Surrogate-model predictions

We ran ML-estimated r2SCAN+rVV10 on fcc Au(100)/hexagonal BaAgP(10-12) (remark: this method failed a lab check: work of separation) and found that its work of separation is 1.82 J/m². When Cr(110) deposited on Al-terminated aluminium diboride-structured AlB2(0001) is calculated with ML-estimated r2SCAN+rVV10 (remark: this method has passed no lab check, and failed one on pairs that react), the work of separation is 4.19 J/m². We ran ML-estimated r2SCAN+rVV10 on SiC(100) (F-43m)/cubic InP(110) and found that its work of separation is 2.97 J/m². We ran ML-estimated r2SCAN+rVV10 on fcc Co(100)/cubic RbBr(100) (remark: this method failed a lab check: work of separation) and found that its work of separation is 0.27 J/m².